# Approximate values from a learned model for materials that may not exist (not calculations)

Crystal	Symmetry	Functional	Rigidity modulus [GPa]
K4HfTe4	P42/nmc, tetragonal	ML-r2SCAN+rVV10	5.8
HgSc2S4	Fd-3m, cubic	ML-r2SCAN+rVV10	25.3